Surrogate-model predictions

At the surrogate r²SCAN+rVV10 level, yttrium hexaboride (110) deposited on hafnium dihydride (112) shows a work of separation of 2.8 J/m².
At the surrogate r²SCAN+rVV10 level, V3Sb(110) deposited on aluminum(111) shows a work of separation of 4.6 J/m².
At the surrogate r²SCAN+rVV10 level, indium(110) deposited on MgCu2(110) shows a work of separation of 2.1 J/m².
At the surrogate r²SCAN+rVV10 level, TiGa3(112) deposited on neodymium monosulfide (100) shows a work of separation of 1.4 J/m².
At the surrogate r²SCAN+rVV10 level, Fd-3m SrPd2(110) on Fm-3m Rh(100) shows a work of separation of 3.4 J/m².
At the surrogate r²SCAN+rVV10 level, the potassium(110)/rock salt-structured vanadium nitride (110) interface (remark: this method has passed no lab check, and failed one on pairs that react) shows a work of separation of 1.1 J/m².
According to surrogate r²SCAN+rVV10, ε-GaSe(0001) deposited on hexagonal zinc sulfide (0001)A has a work of separation of 0.1 J/m².
At the surrogate r²SCAN+rVV10 level, LiGa(100) deposited on TbHg(111) shows a work of separation of 1.9 J/m².
At the surrogate r²SCAN+rVV10 level, dititanium oxide (10-10) deposited on SrTl(111) shows a work of separation of 2.5 J/m².
At the surrogate r²SCAN+rVV10 level, Ia-3 In2O3(110) on Fm-3m KI(110) shows a work of separation of 0.6 J/m².
At the surrogate r²SCAN+rVV10 level, tin(101) deposited on niobium monoboride (010) shows a work of separation of 3.3 J/m².
At the surrogate r²SCAN+rVV10 level, B13C2(0001) deposited on bismuth tantalate (100) (remark: this method failed a lab check: work of separation) shows a work of separation of 2.8 J/m².